Machine-learning estimates, not calculations

## monoclinic hafnia in #14, pair made of a N interstitial defect and a Ba atom occupying a Hf lattice site
ML-estimated HSE results
remark: shallow levels aren't counted
(3-/5-) charge transition level above the VBM: 4.17 eV

## zinc-blende SiGe, pair made of a vanadium atom occupying a Si lattice site and a P atom occupying a Si lattice site, ordered mixed crystal
estimated HSE results
remark: shallow levels aren't counted
(+/0) charge transition level above the VBM: 0.33 eV

## monoclinic zirconium dioxide, pair made of a Ni interstitial defect and a N atom occupying an O lattice site
ML-estimated HSE results
remark: shallow levels aren't counted
(6+/5+) charge transition level above the VBM: 1.09 eV

## HZO (HfZrO₄) in #7, pair made of a Si atom occupying a Zr lattice site and a Ga atom occupying a Zr lattice site, ordered mixed crystal
estimated HSE results
remark: shallow levels aren't counted
(0/-) charge transition level above the VBM: 1.13 eV

## zinc selenide (ZnSe), pair made of a Mn atom occupying a Zn lattice site and a Ga atom occupying a Zn lattice site
estimated HSE results
remark: shallow levels aren't counted
(+/0) charge transition level above the VBM: 1.52 eV

## zircon (ZrSiO₄), pair made of a Ca atom occupying a Zr lattice site and an Al atom occupying a Si lattice site
estimated HSE results
remark: shallow levels aren't counted
(-/2-) charge transition level above the VBM: 1.38 eV

## antiferrodistortive STO, pair made of a vanadium interstitial defect and a Ni interstitial defect
surrogate HSE results
remark: shallow levels aren't counted
(2+/+) charge transition level above the VBM: 2.83 eV

## alpha-aluminum oxide, pair made of a Li interstitial defect and a Nb atom occupying an Al lattice site
ML-estimated HSE results
remark: shallow levels aren't counted
(0/-) charge transition level above the VBM: 6.91 eV

## α-quartz silica in #154, pair made of interstitial O and a F interstitial defect
ML-estimated HSE results
remark: shallow levels aren't counted
(0/-) charge transition level above the VBM: 3.04 eV

## anatase TiO2 in I41/amd, Be on Ti's site next to Nb on Ti's site
surrogate HSE results
remark: shallow levels aren't counted
(+/-) charge transition level above the VBM: 1.13 eV

## C-type yttria, pair made of a H interstitial defect and a Na atom occupying an Y lattice site
estimated HSE results
remark: shallow levels aren't counted
(+/0) charge transition level above the VBM: 0.72 eV

## wurtzite AlN in P63mc, Cd on Al's site next to Ta on Al's site
estimated HSE results
remark: shallow levels aren't counted
(+/0) charge transition level above the VBM: 4.04 eV

## hexagonal lanthana, pair made of a H interstitial defect and a S atom occupying an O lattice site
surrogate HSE results
remark: shallow levels aren't counted
(3+/+) charge transition level above the VBM: 1.83 eV

## diamond cubic Si in Fd-3m, N on Si's site next to interstitial Cr
ML-HSE results
remark: shallow levels aren't counted
(+/0) charge transition level above the VBM: 0.23 eV

## alpha-quartz GeO2 in P3121, B on Ge's site next to interstitial F
ML-HSE results
remark: shallow levels aren't counted
(0/-) charge transition level above the VBM: 2.55 eV

## zinc-blende InP in F-43m, interstitial Fe next to interstitial H
ML-predicted HSE results
remark: shallow levels aren't counted
(+/0) charge transition level above the VBM: 1.23 eV

## 2H-tungsten disulfide in #194, pair made of a W vacancy and an As atom occupying a W lattice site
ML-HSE results
remark: shallow levels aren't counted
(-/2-) charge transition level above the VBM: 0.76 eV

## 4H-silicon carbide in #186, pair made of a vanadium atom occupying a Si lattice site and a Be atom occupying a Si lattice site
ML-HSE results
remark: shallow levels aren't counted
(-/2-) charge transition level above the VBM: 1.96 eV

## gallium nitride (GaN), pair made of a K interstitial defect and a F interstitial defect
ML-estimated HSE results
remark: shallow levels aren't counted
(+/0) charge transition level above the VBM: 0.28 eV

## cubic indium(III) oxide, pair made of interstitial O and a Ca atom occupying an In lattice site
estimated HSE results
remark: shallow levels aren't counted
(0/-) charge transition level above the VBM: 1.66 eV

## rutile tin dioxide in #136, pair made of a Zr atom occupying a Sn lattice site and a Si atom occupying a Sn lattice site
ML-predicted HSE results
remark: shallow levels aren't counted
(+/0) charge transition level above the VBM: 0.65 eV

## BN in F-43m, Br on N's site next to Hf on B's site
estimated HSE results
remark: shallow levels aren't counted
(0/-) charge transition level above the VBM: 5.38 eV

## InGaZnO4 in P2/m, As on In's site next to Sc on Ga's site, an ordered alloy
ML-estimated HSE results
remark: shallow levels aren't counted
(2+/0) charge transition level above the VBM: 2.48 eV

## molybdenite (molybdenum disulphide) in #194, pair made of a P atom occupying a S lattice site and a B atom occupying a Mo lattice site
surrogate HSE results
remark: shallow levels aren't counted
(0/-) charge transition level above the VBM: 0.31 eV

## beta-gallium(III) oxide, pair made of a H interstitial defect and an As atom occupying an O lattice site
ML-predicted HSE results
remark: shallow levels aren't counted
(6+/4+) charge transition level above the VBM: 0.77 eV

## ceria (CeO2) in Fm-3m, Cl on O's site next to Ga on Ce's site
ML-estimated HSE results
remark: shallow levels aren't counted
(0/2-) charge transition level above the VBM: 3.46 eV

## sinoite (disilicon dinitride oxide), pair made of a Cl atom occupying a N lattice site and a Cd atom occupying a Si lattice site
estimated HSE results
remark: shallow levels aren't counted
(0/2-) charge transition level above the VBM: 4.84 eV

## 2H-tungsten diselenide, pair made of a W vacancy and a Na atom occupying a W lattice site
surrogate HSE results
remark: shallow levels aren't counted
(2-/3-) charge transition level above the VBM: 1.28 eV